Machine-learning estimates, not calculations

Task: estimate the ML-estimated HSE06 result for one Mo atom in place of a host Ga atom immediately neighbouring S occupying one O site in β-Ga2O3 (remark: shallow levels aren't counted).
Answer: thermodynamic charge transition level (+2/+1) from the valence band 1.97 eV

Task: estimate the estimated HSE06 result for Nb replacing a Si atom next to an O interstitial in beta-Si3N4 (remark: shallow levels aren't counted).
Answer: -2/-3 charge-state transition energy above the VBM 5.18 eV

Q: What does ML-HSE06 give for a nearest-neighbor pair of the tungsten vacancy and cadmium substituting for tungsten in 2H-WSe2 in P63/mmc (remark: shallow levels aren't counted)?
A: The E(0/-1) − E_VBM is 0.59 eV.

Task: estimate the estimated HSE06 result for the nearest-neighbour configuration of a vacancy on the S sublattice and Hf substituting for Mo in bulk 2H-MoS2 (remark: shallow levels aren't counted).
Answer: transition level for -1/-2 relative to the VBM 0.69 eV

Q: What does ML-estimated HSE06 give for one O atom in place of a host Hf atom adjacent to a single Y atom replacing Hf in monoclinic HfO2 in P21/c (remark: shallow levels aren't counted)?
A: The location of ε(-1/-2) above the valence band edge is 3.39 eV.

Q: What does ML-HSE06 give for the S-on-O substitution and Cu at a site normally held by La side by side in hexagonal La2O3 (remark: shallow levels aren't counted)?
A: The E(+2/0) − E_VBM is 2.19 eV.

Q: What does ML-estimated HSE06 give for Zr on Al's site next to interstitial Be in wurtzite AlN in P63mc (remark: shallow levels aren't counted)?
A: The thermodynamic +1/0 level above the valence band is 4.37 eV.

Task: estimate the surrogate HSE06 result for Lu on the Y sublattice paired with the Hf_Y substitutional defect at nearest-neighbour distance in cubic Y2O3 in Ia-3 (remark: shallow levels aren't counted).
Answer: (0/-1) level measured from the valence band maximum 5.41 eV

Q: What does ML-HSE06 give for a nearest-neighbor pair of an extra, interstitial Ni atom and C on the O site in MgO in Fm-3m (remark: shallow levels aren't counted)?
A: The thermodynamic +4/+2 level above the valence band is 1.26 eV.

Q: What does ML-HSE06 give for a vacancy left by a missing Al atom directly beside Ti on the Al sublattice in zinc-blende AlAs (remark: shallow levels aren't counted)?
A: The ε(-2/-3) referenced to the valence band edge is 1.96 eV.

Task: estimate the surrogate HSE06 result for one Ge atom in place of a host Al atom directly beside F on the O sublattice in theta-Al2O3 (remark: shallow levels aren't counted).
Answer: thermodynamic charge transition level (+2/0) from the valence band 3.88 eV

Q: What does ML-estimated DFT-HSE06 give for the complex formed by a Mn substitutional on Zr and an interstitial vanadium atom in baddeleyite (zirconium oxide) (remark: shallow levels aren't counted)?
A: The (0/+1) charge transition level above the VBM is 2.64 eV.

Task: estimate the ML-HSE06 result for the 1NN complex of a single Zn atom replacing Si with substitutional Mg on the Si site in silicon (remark: shallow levels aren't counted).
Answer: ε(0/-1) − E_V 0.44 eV

Q: What does estimated HSE06 give for Ag on Zr's site next to W on Hf's site in HfZrO4 in Pc (an ordered alloy) (remark: shallow levels aren't counted)?
A: The -2/-3 level, VBM-referenced is 4.01 eV.

Task: estimate the estimated HSE06 result for the Ge-on-C substitution adjacent to an interstitial K atom in C in Fd-3m (remark: shallow levels aren't counted).
Answer: thermodynamic charge transition level (+1/-1) from the valence band 5.26 eV

Task: estimate the surrogate HSE06 result for selenium in place of one phosphorus atom next to silicon replacing a gallium atom in zinc-blende GaP (remark: shallow levels aren't counted).
Answer: ε(+2/0) − E_V 2.01 eV

Q: What does estimated HSE06 give for a nearest-neighbor pair of a manganese interstitial and a F_i interstitial in cubic GaSb (remark: shallow levels aren't counted)?
A: The thermodynamic +1/0 level above the valence band is 0.28 eV.

Task: estimate the surrogate HSE result for vanadium at an interstitial site complexed with a substitutional N impurity in α-germanium (remark: shallow levels aren't counted).
Answer: E(1+/0) - E_VBM 0.25 eV

Task: estimate the ML-estimated HSE06 result for F on N's site next to interstitial Fe in wurtzite GaN (remark: shallow levels aren't counted).
Answer: transition level for +4/+3 relative to the VBM 0.05 eV

Q: What does surrogate HSE06 give for Al in place of one Si atom next to a V_Hf vacancy in hafnon, HfSiO4 (remark: shallow levels aren't counted)?
A: The ε(+2/+1) − E_V is 0.32 eV.

Q: What does surrogate HSE06 give for the Na_i defect adjacent to a single Na atom replacing Si in alpha-quartz SiO2 in P3221 (remark: shallow levels aren't counted)?
A: The 0/-1 thermodynamic level (from VBM) is 2.46 eV.

Q: What does ML-HSE06 give for a nearest-neighbor pair of interstitial Cu and Ga at an In site in bixbyite In2O3 (remark: shallow levels aren't counted)?
A: The +2/+1 level relative to the VBM is 1.56 eV.

Q: What does surrogate HSE06 give for scandium at a silicon site beside a chlorine atom occupying a silicon site in 4H-SiC (remark: shallow levels aren't counted)?
A: The transition level above valence band (-1/-2) is 2.88 eV.

Task: estimate the ML-HSE06 result for the Se_O-Sr_Sn complex in rutile SnO2 (remark: shallow levels aren't counted).
Answer: position of the 0/-2 level above the VBM 2.05 eV